Values estimated by a neural network for real and hypothetical materials:

Q: What does ML-r2SCAN+rVV10 with HSE06 band edges give for I41/a SrAu2O4(110) on P63/mmc InSe(0001), fit 2?
A: The valence band offset of the film with respect to the substrate is -0.89 eV.

Q: What does ML-PBEsol+SOC give for tetragonal HfPd (P4/nmm, #129)?
A: The room-temperature resistivity is 18.2 μΩ·cm.